Estimates from a network trained on simulations for known or invented materials (not first-principles results)

Within ML-r²SCAN, the Nb3Be/a-ZrO2 interface, with 4.5 interfacial O atoms per nm² (remark: a learned potential made the glass; this method failed a lab check) is found to have a Φ_m,eff of 3.92 eV. a-Te-As-S-Ge (31 at.% As, 5 at.% S and 3 at.% Ge, balance Te) was studied in ML-r2SCAN+D3 (remark: a learned potential made the glass), where its energy of formation (E_form) equals 0.10 eV atom⁻¹. Within an ML model of a dielectric-dependent hybrid + SOC, AgTaO3/SrTiO3 on CaSnO3(001) (remark: this method failed a lab check) is found to have a band offset VBM(AgTaO3) − VBM(SrTiO3) of 0.37 eV. a Nb(110)/PtSi(011) stack was studied in ML-r2SCAN+rVV10 (remark: this method failed a lab check), where its work of separation W_sep equals 3.72 J/m2. Within ML-r2SCAN+rVV10 with HSE06 band edges, the GaS(0001) [P6_3/mmc]/ZnPdF6(01-12) [R-3] heterointerface is found to have a band offset VBM(GaS) − VBM(ZnPdF6) of 3.37 eV. The V_{Sc}[0] defect in ScHf6N in No. 15 (scandium-rich environment) was studied in ML-r²SCAN, where its energy of formation equals 2.96 eV. Within ML-r²SCAN, Ta11TiN12 in R32 is found to have a heat of formation of -1.32 eV atom⁻¹. Within ML-r2SCAN+U, NaCeMg3MnC2O10 in Pmc21 is found to have a B_0 of 122 GPa.